# ML estimates

When the junction between Al0.75Ga0.25As and Zn0.8125Mg0.1875S0.4375Se0.5625, strained to GaAs (001) is calculated with ML-HSE06 + spin-orbit coupling (remark: this method failed a lab check), the conduction-band edge of Zn0.8125Mg0.1875S0.4375Se0.5625 above that of Al0.75Ga0.25As is -0.20 eV. When the junction between Al0.375Ga0.625As0.875P0.125 and Al0.125Ga0.875P, strained to GaAs0.875Sb0.125 (001) is calculated with ML-HSE06 + spin-orbit coupling (remark: this method failed a lab check), the conduction-band edge of Al0.125Ga0.875P above that of Al0.375Ga0.625As0.875P0.125 is -0.34 eV. When the junction between In0.3125Ga0.6875As and GaAs0.25Sb0.75, strained to InP0.875Sb0.125 (001) is calculated with ML-HSE06 + spin-orbit coupling (remark: this method failed a lab check), the conduction-band edge of GaAs0.25Sb0.75 above that of In0.3125Ga0.6875As is 0.56 eV. When the junction between Al0.9375Ga0.0625As and Hg0.25Zn0.75S0.125Se0.875, strained to GaAs (001) is calculated with ML-HSE06 + spin-orbit coupling (remark: this method failed a lab check), the conduction-band edge of Hg0.25Zn0.75S0.125Se0.875 above that of Al0.9375Ga0.0625As is -0.69 eV. When the junction between In0.5625Al0.4375P and In0.1875Al0.6875Ga0.125P, strained to GaAs (001) is calculated with ML-HSE06 + spin-orbit coupling (remark: this method failed a lab check), the conduction-band edge of In0.1875Al0.6875Ga0.125P above that of In0.5625Al0.4375P is -0.27 eV. We ran ML-HSE06 + spin-orbit coupling on the junction between GaAs0.9375Sb0.0625 and GaAs, strained to GaAs (001) (remark: this method failed a lab check) and found that its conduction-band edge of GaAs above that of GaAs0.9375Sb0.0625 is 0.05 eV. When In0.4375Ga0.5625As/InSb on InP(110) is calculated with ML-HSE06 + spin-orbit coupling (remark: this method failed a lab check), the conduction-band edge of InSb above that of In0.4375Ga0.5625As is 0.33 eV. We ran ML-HSE06 + spin-orbit coupling on the junction between AlP0.8125Sb0.1875 and In0.25Ga0.75Sb, strained to InP (001) (remark: this method failed a lab check) and found that its conduction-band edge of In0.25Ga0.75Sb above that of AlP0.8125Sb0.1875 is 0.43 eV. We ran ML-HSE06 + spin-orbit coupling on the junction between Hg0.6875Zn0.1875Cd0.125S0.1875Te0.8125 and MgSe0.25Te0.75, strained to CdTe (110) (remark: this method failed a lab check) and found that its conduction-band edge of MgSe0.25Te0.75 above that of Hg0.6875Zn0.1875Cd0.125S0.1875Te0.8125 is 1.65 eV. When GaAs0.875Sb0.125/In0.5Ga0.5P on GaAs(110) is calculated with ML-HSE06 + spin-orbit coupling (remark: this method failed a lab check), the conduction-band edge of In0.5Ga0.5P above that of GaAs0.875Sb0.125 is 0.19 eV. When GaAs/In0.125Al0.0625Ga0.8125As0.6875Sb0.3125 on GaAs(001) is calculated with ML-HSE06 + spin-orbit coupling (remark: this method failed a lab check), the conduction-band edge of In0.125Al0.0625Ga0.8125As0.6875Sb0.3125 above that of GaAs is 0.03 eV. We ran ML-HSE06 + spin-orbit coupling on In0.5Ga0.5P/AlAs on InP(001) (remark: this method failed a lab check) and found that its conduction-band edge of AlAs above that of In0.5Ga0.5P is 0.12 eV. When the junction between GaSb and In0.125Al0.875As0.625Sb0.375, strained to In0.375Al0.625As (001) is calculated with ML-HSE06 + spin-orbit coupling (remark: this method failed a lab check), the conduction-band edge of In0.125Al0.875As0.625Sb0.375 above that of GaSb is -0.03 eV. We ran ML-HSE06 + spin-orbit coupling on MgTe/CdS0.0625Te0.9375 on Zn0.0625Mg0.9375Te(001) (remark: this method failed a lab check) and found that its conduction-band edge of CdS0.0625Te0.9375 above that of MgTe is -1.14 eV. When In0.125Ga0.875As/In0.6875Al0.3125P on Ge(001) is calculated with ML-HSE06 + spin-orbit coupling (remark: this method failed a lab check), the conduction-band edge of In0.6875Al0.3125P above that of In0.125Ga0.875As is 0.45 eV. We ran ML-HSE06 + spin-orbit coupling on the junction between In0.5Ga0.5As0.9375Sb0.0625 and In0.3125Al0.6875As0.75Sb0.25, strained to Al0.4375Ga0.5625As (001) (remark: this method failed a lab check) and found that its conduction-band edge of In0.3125Al0.6875As0.75Sb0.25 above that of In0.5Ga0.5As0.9375Sb0.0625 is 0.57 eV. We ran ML-HSE06 + spin-orbit coupling on the junction between In0.1875Al0.6875Ga0.125N and Al0.875Ga0.125N, strained to ZnO (10−10) (remark: this method failed a lab check) and found that its conduction-band edge of Al0.875Ga0.125N above that of In0.1875Al0.6875Ga0.125N is 0.74 eV. We ran ML-HSE06 + spin-orbit coupling on Cd0.125Zn0.875O/In0.0625Al0.625Ga0.3125N on AlN(0001) (remark: this method failed a lab check) and found that its conduction-band edge of In0.0625Al0.625Ga0.3125N above that of Cd0.125Zn0.875O is 1.25 eV. We ran ML-HSE06 + spin-orbit coupling on the junction between InAs0.125P0.875 and Cd0.875Mg0.125S0.8125Te0.1875, strained to InP0.9375Sb0.0625 (110) (remark: this method failed a lab check) and found that its conduction-band edge of Cd0.875Mg0.125S0.8125Te0.1875 above that of InAs0.125P0.875 is 0.02 eV. When the junction between GaAs0.6875Sb0.3125 and In0.0625Al0.9375As0.875Sb0.125, strained to InP (001) is calculated with ML-HSE06 + spin-orbit coupling (remark: this method failed a lab check), the conduction-band edge of In0.0625Al0.9375As0.875Sb0.125 above that of GaAs0.6875Sb0.3125 is 0.37 eV. We ran ML-HSE06 + spin-orbit coupling on Hg0.3125Cd0.6875Se/In0.4375Al0.5Ga0.0625As on InP(110) (remark: this method failed a lab check) and found that its conduction-band edge of In0.4375Al0.5Ga0.0625As above that of Hg0.3125Cd0.6875Se is 0.84 eV. We ran ML-HSE06 + spin-orbit coupling on the junction between Hg0.375Mg0.625Te and Hg0.375Mg0.625S0.4375Te0.5625, strained to MgSe0.5625Te0.4375 (001) (remark: this method failed a lab check) and found that its conduction-band edge of Hg0.375Mg0.625S0.4375Te0.5625 above that of Hg0.375Mg0.625Te is -0.31 eV. When the junction between CdSe and Hg0.6875Mg0.3125Se, strained to GaSb (110) is calculated with ML-HSE06 + spin-orbit coupling (remark: this method failed a lab check), the conduction-band edge of Hg0.6875Mg0.3125Se above that of CdSe is -0.49 eV. When InAs0.25P0.75/In0.6875Al0.3125P on Ge(110) is calculated with ML-HSE06 + spin-orbit coupling (remark: this method failed a lab check), the conduction-band edge of In0.6875Al0.3125P above that of InAs0.25P0.75 is 0.46 eV. We ran ML-HSE06 + spin-orbit coupling on the junction between Cd0.3125Mg0.6875S and GaAs, strained to InP (001) (remark: this method failed a lab check) and found that its conduction-band edge of GaAs above that of Cd0.3125Mg0.6875S is -0.46 eV. We ran ML-HSE06 + spin-orbit coupling on CdS0.8125Se0.1875/Zn0.625Mg0.375Se on GaAs(001) (remark: this method failed a lab check) and found that its conduction-band edge of Zn0.625Mg0.375Se above that of CdS0.8125Se0.1875 is 0.94 eV. We ran ML-HSE06 + spin-orbit coupling on the junction between Al0.5625Ga0.4375Sb and In0.1875Al0.8125As, strained to AlAs0.1875Sb0.8125 (110) (remark: this method failed a lab check) and found that its conduction-band edge of In0.1875Al0.8125As above that of Al0.5625Ga0.4375Sb is -0.46 eV. We ran ML-HSE06 + spin-orbit coupling on In0.5Al0.5As/AlAs0.375Sb0.625 on GaSb(001) (remark: this method failed a lab check) and found that its conduction-band edge of AlAs0.375Sb0.625 above that of In0.5Al0.5As is 0.53 eV. When AlAs/Al0.625Ga0.375As on AlAs(110) is calculated with ML-HSE06 + spin-orbit coupling (remark: this method failed a lab check), the conduction-band edge of Al0.625Ga0.375As above that of AlAs is 0.20 eV. When Cd0.75Mg0.25S/In0.375Al0.625As on InP(001) is calculated with ML-HSE06 + spin-orbit coupling (remark: this method failed a lab check), the conduction-band edge of In0.375Al0.625As above that of Cd0.75Mg0.25S is 0.47 eV. When the junction between Ge and In0.25Al0.6875Ga0.0625As, strained to InP (001) is calculated with ML-HSE06 + spin-orbit coupling (remark: this method failed a lab check), the conduction-band edge of In0.25Al0.6875Ga0.0625As above that of Ge is 0.58 eV. We ran ML-HSE06 + spin-orbit coupling on the junction between CdS0.6875Te0.3125 and Hg0.4375Cd0.1875Mg0.375Se, strained to GaSb (001) (remark: this method failed a lab check) and found that its conduction-band edge of Hg0.4375Cd0.1875Mg0.375Se above that of CdS0.6875Te0.3125 is -0.33 eV.